Crystal  Theory  Remark  Result
Si7Sb11S82 glass (at.%)  ML-r2SCAN+D3  a learned potential made the glass  estimated Eg excluding tail states 1.95 eV
Mg0.56Si0.26Ti0.18O0.86N0.39 glass  ML-HSE  a learned potential made the glass  estimated Eg including tail states 3.54 eV
MgO–Ga2O3–GeO2 glass (71.3 mol% MgO, 14.9 mol% Ga2O3, 13.8 mol% GeO2)  ML-HSE  a learned potential made the glass  estimated Eg including tail states 4.31 eV
amorphous As53Ti28Sc19 oxide  ML-r²SCAN  a learned potential made the glass  estimated Eg including tail states 3.12 eV
amorphous Se92Al8 oxide  ML-r²SCAN  a learned potential made the glass  estimated Eg including tail states 3.07 eV
Ge15As11Se74 glass (at.%)  ML-HSE  a learned potential made the glass  estimated Eg excluding tail states 2.34 eV
Sc2O3–Ta2O5–SiO2 glass (42.2 mol% Sc2O3, 30.2 mol% Ta2O5, 27.6 mol% SiO2)  ML-r²SCAN  a learned potential made the glass  estimated Eg including tail states 3.92 eV
La2O3–SiO2–Al2O3–SrO glass (40.3 mol% La2O3, 40.3 mol% SiO2, 9 mol% Al2O3, 10.4 mol% SrO)  ML-r²SCAN  a learned potential made the glass  estimated Eg including tail states 4.31 eV